ML estimates for materials that may not exist (not simulated directly)

Calculations on amorphous Zn39Ge10S51 with ML-r2SCAN+rVV10 (remark: a learned potential made the glass) yield a density ρ of 3.81 g/cm3.
With ML-DD-RSH-CAM, we obtain for a Cu vacancy in BiAlCu2Te4 (I-4) (remark: further charges may be stable) an ε(0/-) − Ev of 0.01 eV.
Calculations on amorphous Be0.6B0.4O1.2/4H-SiC with ML-r2SCAN with hybrid band edges (remark: a learned potential made the glass; this method failed a lab check) yield a CBO (Be0.6B0.4O1.2 relative to 4H-SiC) of 2.54 eV.
Calculations on the (001) surface of Pb3Rh2Se7S (C2) with ML-RPBE yield a C adsorption energy (RPBE) of 4.15 eV.
Calculations on Bi3NaO8 (Cmmm) with ML-r2SCAN+rVV10 yield a ΔEf of -1.04 eV per atom.
Calculations on amorphous Se72Y28 oxide with ML-r2SCAN (remark: a learned potential made the glass) yield a predicted electronic band gap taking tail states into account of 3.34 eV.
Calculations on C13HF9N2 (P-1) with ML-HSE06 yield a predicted bandgap energy of 2.79 eV.
With ML-HSE06, we obtain for Se-site F in CdCu2SiSe2S2 (C2) (remark: further charges may be stable) an ε(0/-) − Ev of 1.78 eV.
With ML-r2SCAN, we obtain for amorphous 32.5P2O5-55.6BaO-11.9WO3 (mol%) (remark: a learned potential made the glass) a total dielectric constant (electronic + ionic) of 9.5.
With ML-r2SCAN+rVV10, we obtain for RbBe4TlZnSe7 (I4/mcm) (remark: without LO-TO splitting) a highest optical phonon frequency at Γ of 585 cm⁻¹.
With ML-r2SCAN+U, we obtain for Zn2CeF8 (Cm) a ΔEf of -3.12 eV per atom.
Calculations on Pd3Ga (I4/mmm) with ML-r2SCAN, quasi-harmonic to first order yield a mean linear thermal expansion coefficient at 300 K from r2SCAN of 13.7 10⁻⁶/K.
With an ML model of a learned potential, we obtain for amorphous Si0.67Ti0.33O1.172N0.552 a density ρ of 3.01 g/cm3.
Calculations on ZrGa2 on a 4H-SiC(0001) substrate with ML-r2SCAN yield an interfacial energy σ of 1.90 J m-2.
Calculations on Re2SiP2 (P-4c2) with ML-r2SCAN yield an electron effective mass m* of 0.72 m₀.
With ML-r2SCAN+rVV10, we obtain for Ra2Ga4SnTe11 (Cc) a ΔEf of -0.69 eV per atom.